BeO (11-20) on ScPO4 (100) by ML-r²SCAN+rVV10 with HSE06 band edges → valence band offset ΔEv (positive if lower in the substrate) 0.62 eV